## amorphous Si0.74Ta0.14Mg0.12O1.254N0.464
ML-r2SCAN results
remark: a learned potential made the glass
formation energy per atom: -2.33 eV per atom

## amorphous Ge75Mg22Ti3 oxynitride with 17% N
ML-r2SCAN results
remark: a learned potential made the glass
formation energy per atom: -1.99 eV per atom